Surrogate-model predictions

* cubic Ag(100) with a cubic TmTl(100) overlayer: estimated r2SCAN+rVV10 interface separation energy 2.3 J/m²
* cubic Cu(110) with a hexagonal LaGa2(10-11) overlayer: estimated r2SCAN+rVV10 interface separation energy 2.4 J/m²
* cubic TiN(100) with a cubic TmAu(111) overlayer: estimated r2SCAN+rVV10 interface separation energy 1.7 J/m²
* Fm-3m Pt(100) on Pnma K2SO4(100): estimated r2SCAN+rVV10 (remark: this method failed a lab check: work of separation) interface separation energy 0.3 J/m²
* rhombohedral RbHoSe2(10-14) with a rhombohedral Y6WO12(10-11) overlayer: estimated r2SCAN+rVV10 interface separation energy 1.3 J/m²
* P63/mmc GaS(0001) on P63/mmc MoSe2(0001): estimated r2SCAN+rVV10 interface separation energy 0.3 J/m²
* I-42d CdSnAs2(110) on F-43m LiAlSi(110): estimated r2SCAN+rVV10 interface separation energy 1.7 J/m²
* cubic Ni(111) with a monoclinic CuAl(001) overlayer: estimated r2SCAN+rVV10 interface separation energy 3.8 J/m²
* monoclinic InNbO4(110) with a tetragonal Nb5Te4(100) overlayer: estimated r2SCAN+rVV10 (remark: this method failed a lab check: work of separation) interface separation energy 0.9 J/m²
* cubic GaP(111)A with a hexagonal YB2(10-10) overlayer: estimated r2SCAN+rVV10 (remark: this method failed a lab check: work of separation) interface separation energy 2.9 J/m²
* orthorhombic FeAs2(001) with a tetragonal In(101) overlayer: estimated r2SCAN+rVV10 (remark: this method failed a lab check: work of separation) interface separation energy 1.7 J/m²
* cubic TaIr3(100) with a trigonal Co2AlSi2(01-11) overlayer: estimated r2SCAN+rVV10 interface separation energy 5.3 J/m²
* GaSe(0001) (P63/mmc) with a tetragonal RbN3(100) overlayer: estimated r2SCAN+rVV10 interface separation energy 0.2 J/m²
* tetragonal W5Si3(101) with a rhombohedral PtCoO2(0001) overlayer: estimated r2SCAN+rVV10 interface separation energy 6 J/m²
* hexagonal PtSb(10-10) with a hexagonal Zr5Ge3(10-10) overlayer: estimated r2SCAN+rVV10 interface separation energy 2.9 J/m²
* CuZn(110)/B-terminated rhenium diboride-type ReB2(0001) stack: estimated r2SCAN+rVV10 (remark: this method has passed no lab check, and failed one on pairs that react) work of interfacial separation per unit area 2.2 J/m²
* P63/mmc Ti3Al(10-10) on Fm-3m LiF(100): estimated r2SCAN+rVV10 (remark: this method failed a lab check: work of separation) interface separation energy 0.9 J/m²
* TiAl(101)/rock salt-type LiF(110) stack: estimated r2SCAN+rVV10 (remark: this method failed a lab check: a work of adhesion's change between two substrates) work of interfacial separation per unit area 0.7 J/m²
* monoclinic ZrTe3(001) with a hexagonal Ru(0001) overlayer: estimated r2SCAN+rVV10 interface separation energy 1.9 J/m²
* cubic Li2S(111) with a cubic Ti3InN(100) overlayer: estimated r2SCAN+rVV10 (remark: this method failed a lab check: work of separation) interface separation energy 0.6 J/m²
* F-43m GaSb(110) on Pm-3m RbCaF3(110): estimated r2SCAN+rVV10 interface separation energy 0.7 J/m²
* P21/m TaS3(10-2) on Pm-3n Mo3Ge(100): estimated r2SCAN+rVV10 interface separation energy 2.3 J/m²
* hexagonal Ta2AlC(0001) with a cubic TbMg(100) overlayer: estimated r2SCAN+rVV10 interface separation energy 3.3 J/m²
* trigonal CaIr2P2(10-10) with a cubic NaBr(110) overlayer: estimated r2SCAN+rVV10 interface separation energy 0.6 J/m²
* TiO2(101) (I41/amd) with an orthorhombic Ru5Si3(100) overlayer: estimated r2SCAN+rVV10 (remark: this method failed a lab check: work of separation) interface separation energy 1.7 J/m²
* P-4m2 AlInAs2(100) [zincblende (110)] on P-4m2 AlInP2(100) [zincblende (110)]: estimated r2SCAN+rVV10 interface separation energy 2.1 J/m²
* trigonal Nd2O3(0001) with a cubic Co2FeAl(111) overlayer: estimated r2SCAN+rVV10 (remark: this method failed a lab check: work of separation) interface separation energy 2.1 J/m²
* cubic RbBr(100) with a hexagonal GaN(11-20) overlayer: estimated r2SCAN+rVV10 interface separation energy 0.3 J/m²
* P4/nmm NdOCl(001) on I-42d ZnSnP2(100): estimated r2SCAN+rVV10 interface separation energy 0.4 J/m²
* tetragonal AgTcO4(101) with a trigonal IrGe4(10-10) overlayer: estimated r2SCAN+rVV10 (remark: this method failed a lab check: work of separation) interface separation energy 0.9 J/m²
* cubic SnF3(110) with a SiC(110) (F-43m) overlayer: estimated r2SCAN+rVV10 interface separation energy 2.8 J/m²
* cubic InAs(100) with a tetragonal Sr2Nb5O9(001) overlayer: estimated r2SCAN+rVV10 (remark: this method failed a lab check: work of separation) interface separation energy 1.3 J/m²